ML estimates (not simulated directly).

Crystal, Symmetry, Case, Theory, Remark, Formation energy E_f of the defect with charge 0 for a Fermi level at the top of the valence band [eV]
Ba2AgSb, Fm-3m, "Te on Sb's site, in the growth that favours it most", ML-r2SCAN+rVV10 with HSE06 band edges, further charges may be stable, 1.05
NaPrTe2, Fd-3m, "I on Te's site, in the growth that favours it most", ML-r2SCAN+rVV10 with HSE06 band edges, further charges may be stable, 0.45
Bi₂Se₃, R3̄m, "point defect Hᵢ, in the growth limit that most favours this defect", ML-r2SCAN+rVV10 with HSE06 band edges, further charges may be stable, 1.40
BeSe, F-43m, "Mg on Be's site, in the growth that favours it most", ML-r2SCAN with HSE06 band edges, further charges may be stable, 0.86
Sr₂CuGaO₃S, P4/nmm, "point defect Fe_{Ga}, in the growth limit that most favours this defect", ML-r2SCAN with HSE06 band edges, further charges may be stable, 0.26
Mg₂SnGeAs₄, I4̄, "point defect Cr_{Sn}, in the growth limit that most favours this defect", ML-r2SCAN+rVV10 with HSE06 band edges, further charges may be stable, 1.62
Ag2P3, C2/m, "interstitial H, in the growth that favours it most", ML-r2SCAN with HSE06 band edges, further charges may be stable, 1.67
Li₂ZnSiS₄, Pna2₁, "point defect Mn_{S}, in the growth limit that most favours this defect", ML-r2SCAN with HSE06 band edges, further charges may be stable, 2.59
Zn₂TaN₃, C2/c, "point defect Al_{Zn}, in the growth limit that most favours this defect", ML-r2SCAN with HSE06 band edges, further charges may be stable, 1.44
Y₃CuGeS₇, P6₃, "point defect Mg_{Y}, in the growth limit that most favours this defect", ML-r2SCAN with HSE06 band edges, further charges may be stable, 1.71
BN, P6₃mc, "point defect S_{N}, in the growth limit that most favours this defect", ML-r2SCAN with HSE06 band edges, further charges may be stable, 7.12
La₃CuSiS₇, P6₃, "point defect Pt_{S}, in the growth limit that most favours this defect", ML-r2SCAN with HSE06 band edges, further charges may be stable, 1.32
Rb₂Mg₂BiSb, P4mm, "point defect Bi_{Rb}, in the growth limit that most favours this defect", ML-r2SCAN+rVV10 with HSE06 band edges, further charges may be stable, 1.57
Ca₂Bi₂O₅, P2₁/m, "point defect Ca_{Bi}, in the growth limit that most favours this defect", ML-r2SCAN with HSE06 band edges, further charges may be stable, 1.80
Cd₂GeSiAs₄, I4̄, "point defect O_{As}, in the growth limit that most favours this defect", ML-r2SCAN+rVV10 with HSE06 band edges, further charges may be stable, 2.74
Cs5BiMo4O16, C2/c, "F on O's site, in the growth that favours it most", ML-r2SCAN with HSE06 band edges, further charges may be stable, 1.32
AgAlSe₂, I4̄2d, "point defect V_{Se}, in the growth limit that most favours this defect", ML-r2SCAN with HSE06 band edges, further charges may be stable, 2.10
LaCuTeS, P2₁/c, "point defect Cl_{S}, in the growth limit that most favours this defect", ML-r2SCAN with HSE06 band edges, further charges may be stable, 1.37
Ra₂ZnPt₂O₇, P4̄2₁m, "point defect Ru_{Pt}, in the growth limit that most favours this defect", ML-r2SCAN with HSE06 band edges, further charges may be stable, 0.88
AgRhO2, R-3m, "S on O's site, in the growth that favours it most", ML-r2SCAN with HSE06 band edges, further charges may be stable, 1.53
MgBe2CdTe4, I-42d, "Be on Cd's site, in the growth that favours it most", ML-r2SCAN+rVV10 with HSE06 band edges, further charges may be stable, 0.09
K₂SeS₂, P2₁/c, "point defect Ge_{K}, in the growth limit that most favours this defect", ML-r2SCAN+rVV10 with HSE06 band edges, further charges may be stable, 1.53
CdGa₄As₄S, R3m, "point defect Mg_{Ga}, in the growth limit that most favours this defect", ML-r2SCAN with HSE06 band edges, further charges may be stable, 1.25
ScGa7N8, Cm, "Nd on Sc's site, in the growth that favours it most", ML-r2SCAN with HSE06 band edges, further charges may be stable, 1.65
MgSe, Fm3̄m, "point defect Liᵢ, in the growth limit that most favours this defect", ML-r2SCAN+rVV10 with HSE06 band edges, further charges may be stable, 1.63
Cu₂CdGeTe₂Se₂, Fmm2, "point defect Si_{Ge}, in the growth limit that most favours this defect", ML-r2SCAN+rVV10 with HSE06 band edges, further charges may be stable, 0.14
YPtSn, F4̄3m, "point defect V_{Pt}, in the growth limit that most favours this defect", ML-r2SCAN with HSE06 band edges, further charges may be stable, 1.01
SiAs₄Se₈, F4̄3m, "point defect N_{As}, in the growth limit that most favours this defect", ML-r2SCAN+rVV10 with HSE06 band edges, further charges may be stable, 2.38
Zn2SeO, R3m, "Cl on Se's site, in the growth that favours it most", ML-r2SCAN with HSE06 band edges, further charges may be stable, 0.40
KBaAs, P6̄m2, "point defect K_{Ba}, in the growth limit that most favours this defect", ML-r2SCAN+rVV10 with HSE06 band edges, further charges may be stable, 0.81
Hf₂N₂S, P3̄m1, "point defect C_{N}, in the growth limit that most favours this defect", ML-r2SCAN with HSE06 band edges, further charges may be stable, 2.07
Si(SeO₃)₂, P2₁/c, "point defect Zn_{Si}, in the growth limit that most favours this defect", ML-r2SCAN with HSE06 band edges, further charges may be stable, 3.35